amorphous In32S40Se28 | ML-r2SCAN (remark: a learned potential made the glass) | static relative permittivity εr 16.1
orthorhombic Ga₃IrO₇ (#63), Ga vacancy migration, ion charge: 3, path: the easiest | ML-HSE06 on a learned potential's paths | migration energy barrier 1.20 eV
monoclinic HfO₂ (#14), Liᵢ | an ML model of the study of a defect (r2SCAN, against HSE06's band edges) (remark: further charges may be stable) | energy of formation of the defect with the Fermi energy at the gap centre, in the growth limit that favours it -0.54 eV
CuGaSe₂ (101) on a ZnCN₂ (110) substrate | ML-r2SCAN+rVV10 with HSE06 band edges | hole barrier from CuGaSe₂ into ZnCN₂ 1.74 eV
Ca5Zn3Hf8O24 (Pmc21), temperature: 300 | ML-r2SCAN | directionally averaged lattice thermal conductivity κl at 300 K for a monoisotopic composition (Peierls–Boltzmann equation, r2SCAN) 2.26 W/(m·K)
orthorhombic HUO₂(NO₃)₃ (#45) | ML-r2SCAN | modulus of elasticity in shear 7.1 GPa
monoclinic Zn₂NpO₂(PO₄)₂ (#12) | ML-r2SCAN+U | ΔEf -2.46 eV per atom
tetragonal Ca₂Ni₂In (#141) | ML-r2SCAN | ΔEf -0.26 eV per atom
monoclinic Ba₉La₆S₁₆O₂₄ (#14) | ML-r2SCAN | K0 62 GPa
a-Nb₀.₈Si₀.₂O₂.₄ in contact with single-layer MoS₂ | ML-r2SCAN with hybrid band edges (remark: a learned potential made the glass; this method failed a lab check) | electron barrier from MoS₂ into Nb₀.₈Si₀.₂O₂.₄ 0.46 eV
single-layer GaTe/NbN (100) | ML-r2SCAN+rVV10 | unrelaxed W_sep 0.86 J/m²
Im-3m Nb(110) on P4/mmm MnPt(001), fit 3 | ML-r2SCAN+rVV10 (remark: this method failed a lab check) | work of interfacial separation 4.70 J/m²